Rough figures, taken from calculations and perturbed at random.

The predicted E_c(GaAs) - E_c(LiOH) for F-43m GaAs(100) on P4/nmm LiOH(001), using approximate r²SCAN+rVV10 with HSE06 band edges, is about -1.00 eV.
Note that the approximate r²SCAN+rVV10 with HSE06 band edges E_c(LaAlO3) - E_c(Y2O3) for the cubic LaAlO3(110)/Y2O3(110) heterointerface is about -0.96 eV.
At the approximate r²SCAN+rVV10 with HSE06 band edges level, the E_c(Ga7Te10) - E_c(SrZrO3) for the Ga7Te10(01-12)/orthorhombic SrZrO3(001) heterointerface is -0.8 eV.
The E_c(ThOSe) - E_c(ZrCl2) obtained with approximate r²SCAN+rVV10 with HSE06 band edges for the ThOSe(001)/ZrCl2(0001) heterointerface is about -1.56 eV.
Next is the triclinic HfZrO4(110) [baddeleyite (110)]/ScPO4(110) heterointerface, where approximate r²SCAN+rVV10 with HSE06 band edges puts the E_c(HfZrO4) - E_c(ScPO4) at about -0.3 eV.
With approximate r²SCAN+rVV10 with HSE06 band edges, the E_c(SrCuAs) - E_c(ZnSe2) for P63/mmc SrCuAs(10-10) on Pa-3 ZnSe2(100) is about 0.42 eV.
If you need the E_c(Na2S5) - E_c(LaSeF) for the Na2S5(110)/LaSeF(10-12) heterointerface, approximate r²SCAN+rVV10 with HSE06 band edges gives -0.4 eV.
Result for the InAs(110)/K2O(110) heterointerface, approximate r²SCAN+rVV10 with HSE06 band edges level, E_c(InAs) - E_c(K2O): about -1.1 eV.
If you need the E_c(WS2) - E_c(InSb) for the WS2(0001)/InSb(111)A heterointerface, approximate r²SCAN+rVV10 with HSE06 band edges gives 0.44 eV.
For the E_c(BN) - E_c(BaMoO4) of the c-BN(110)/BaMoO4(112) heterointerface, approximate r²SCAN+rVV10 with HSE06 band edges yields 1.80 eV.
If you need the E_c(InGaSb2) - E_c(CuGaS2) for the InGaSb2(100) [zincblende (110)]/CuGaS2(110) heterointerface, approximate r²SCAN+rVV10 with HSE06 band edges gives -1.30 eV.
As for the NaTmS2(10-14)/Si3Ge(110) [diamond structure (100)] heterointerface (remark: 4f levels left out), the E_c(NaTmS2) - E_c(Si3Ge) with approximate r²SCAN+rVV10 with HSE06 band edges comes out at about 1.0 eV.
For reference, the approximate r²SCAN+rVV10 with HSE06 band edges E_c(VFeSb) - E_c(Cu2ZnSnSe4) for the VFeSb(100)/Cu2ZnSnSe4(100) heterointerface is about 0.7 eV.
At the approximate r²SCAN+rVV10 with HSE06 band edges level, the E_c(Bi2O2Se) - E_c(AgSbF6) for the Bi2O2Se(103)/AgSbF6(110) heterointerface is -0.07 eV.
The E_c(B) - E_c(GeAsSe) for the B(01-12)/GeAsSe(001) heterointerface, according to approximate r²SCAN+rVV10 with HSE06 band edges, is 0.08 eV.
